Estimates for ideal, clean interfaces

According to ML-predicted r²SCAN+rVV10, tetragonal Nb5Si3(110) covered by tetragonal W5Si3(110) has a work of separation of 5.77 J/m².
At the ML-predicted r²SCAN+rVV10 level, anti-ThCr2Si2-type Gd2BiO2(001) covered by tetragonal V8N(110) shows a work of separation of 3.18 J/m².
According to ML-predicted r²SCAN+rVV10, the Ba(110)–Co-terminated CoSi(111) interface (remark: this method has passed no lab check, and failed one on pairs that react) has a work of separation of 2.2 J/m².
At the ML-predicted r²SCAN+rVV10 level, α-Ti3AlC2(0001) covered by orthorhombic Ag3Sn(100) shows a work of separation of 3.56 J/m².
According to ML-predicted r²SCAN+rVV10, MAX-phase Ti2AlN(0001) covered by hexagonal Ta5N6(10-10) has a work of separation of 4.6 J/m².
At the ML-predicted r²SCAN+rVV10 level, monoclinic ZnWO4(010) covered by cubic HoTe(100) (remark: this method failed a lab check: work of separation) shows a work of separation of 0.93 J/m².
According to ML-predicted r²SCAN+rVV10, cubic BaTe(100) covered by tetragonal Sr4P2O(001) has a work of separation of 0.99 J/m².
At the ML-predicted r²SCAN+rVV10 level, cubic HfO2(110) covered by γ′-Cu3Al(100) (remark: this method failed a lab check: work of separation) shows a work of separation of 1.37 J/m².
According to ML-predicted r²SCAN+rVV10, hexagonal WC(10-10) covered by Cu3Au-type PaIr3(110) has a work of separation of 4.88 J/m².
According to ML-predicted r²SCAN+rVV10, P63/mmc Na3As(0001) on R-3m BaTiF6(11-20) has a work of separation of 0.56 J/m².
According to ML-predicted r²SCAN+rVV10, hexagonal SrIn2P2(0001) covered by L12 HfIr3(111) (remark: this method failed a lab check: work of separation) has a work of separation of 2.7 J/m².
According to ML-predicted r²SCAN+rVV10, Ce(001) on TaB(111) (CrB structure) (remark: this method has passed no lab check, and failed one on pairs that react) has a work of separation of 3.45 J/m².
At the ML-predicted r²SCAN+rVV10 level, P63/mmc Tl(10-11) on Fm-3m TaN(100) shows a work of separation of 1.04 J/m².
According to ML-predicted r²SCAN+rVV10, Pm-3m PdCu3(111) on I4/mmm Ca4As2O(001) (remark: this method failed a lab check: work of separation) has a work of separation of 1.55 J/m².
At the ML-predicted r²SCAN+rVV10 level, the Pt3Sn(111)–Li2CO3(001) interface (remark: this method failed a lab check: a work of adhesion's change between two substrates) shows a work of separation of 0.45 J/m².
According to ML-predicted r²SCAN+rVV10, cubic Ir(111) covered by cubic Ca(100) has a work of separation of 3.09 J/m².